Estimated by a model fitted to DFT

| Crystal | Method | Remark | Work of separation [J/m²] |
|---|---|---|---|
| zinc selenide (110)/barium hexafluorogermanate (11-20) junction | surrogate r2SCAN+rVV10 | - | 0.2 |
| chromium aluminum carbide (0001)/tin disulfide (0001) junction | surrogate r2SCAN+rVV10 | this method failed a lab check: work of separation | 3.4 |
| SrHg(100)/tetragonal barium titanate (100) junction | surrogate r2SCAN+rVV10 | this method failed a lab check: work of separation | 2.8 |
| barium(110)/magnesium carbonate (10−14) (calcite type) interface | surrogate r2SCAN+rVV10 | this method failed a lab check: a work of adhesion's change between two substrates | 0.7 |
| indium(110)/gallium fluoride (10-14) junction | surrogate r2SCAN+rVV10 | this method failed a lab check: work of separation | 0.5 |
| niobium(110)/bismuth oxytelluride (101) junction | surrogate r2SCAN+rVV10 | this method failed a lab check: work of separation | 3.2 |
| Co₂MnGa(110)/Pt₅Se₄(001) junction | surrogate r2SCAN+rVV10 | - | 2.2 |
| P4mm BaTiO3(100) on R-3m RbNdS2(10-11) | surrogate r2SCAN+rVV10 | - | 0.8 |
| divanadium carbide (110)/RbTmO₂(10-14) junction | surrogate r2SCAN+rVV10 | this method failed a lab check: work of separation | 2 |
| aluminum(100)/titanium trisulfide (101) junction | surrogate r2SCAN+rVV10 | this method failed a lab check: work of separation | 0.8 |
| P6/mmm TaB2(10-11) on P63/mmc Zr(10-11) | surrogate r2SCAN+rVV10 | - | 4.2 |
| Ir₂Si(100)/Sr₃Ti₂O₇(001) junction | surrogate r2SCAN+rVV10 | this method failed a lab check: work of separation | 1.7 |
| P63/mmc MnSb(10-11) on Fdd2 Ag2O3(010) | surrogate r2SCAN+rVV10 | this method failed a lab check: work of separation | 4.3 |
| triclinic HZO(001) [baddeleyite (001)]/Ba₂ZrS₄(001) junction | surrogate r2SCAN+rVV10 | - | 1.1 |
| Mn₂Au(110)/SrMg₂Sb₂(0001) junction | surrogate r2SCAN+rVV10 | this method failed a lab check: work of separation | 1.3 |
| Fm-3m Cu(110) on P42/mnm MoO2(001) | surrogate r2SCAN+rVV10 | - | 2 |